Machine-learning estimates, not calculations

LaOS(111) [Cmce] with a BaNbO3(100) [Pm-3m] overlayer
functional: surrogate r2SCAN+rVV10
remark: this method failed a lab check: work of separation
work of separation W_sep: 1.84 J m-2

Pm-3m TiIr3(100) on I4/mmm ZrH2(101)
functional: surrogate r2SCAN+rVV10
work of separation W_sep: 4.03 J m-2

P-6m2 WC(11-20) on Cmcm ScGe2(010)
functional: surrogate r2SCAN+rVV10
work of separation W_sep: 3.19 J m-2

P6/mmm BaAg5(10-10) on I4/mmm NbGa3(101)
functional: surrogate r2SCAN+rVV10
work of separation W_sep: 2.01 J m-2

BaNiO3(10-10) [P63/mmc] with a ScRh3(111) [Pm-3m] overlayer
functional: surrogate r2SCAN+rVV10
remark: this method failed a lab check: work of separation
work of separation W_sep: 1.66 J m-2

Ti5Si3(10-10) [P63/mcm] with a HoRh(100) [Pm-3m] overlayer
functional: surrogate r2SCAN+rVV10
work of separation W_sep: 4.45 J m-2

Pnma NiGe(011) on Pnma Ir2Si(001)
functional: surrogate r2SCAN+rVV10
work of separation W_sep: 2.89 J m-2

P-3m1 Ta2C(0001) on R-3c TeO3(01-12)
functional: surrogate r2SCAN+rVV10
remark: this method failed a lab check: work of separation
work of separation W_sep: 8.42 J m-2